{"formula": "Sn2Sr", "sg": "P-3m1, no. 164", "case": "neutral tin-site vacancy, Sn-rich conditions", "xc": "ML-r2SCAN", "formation energy E_f [eV]": 1.29}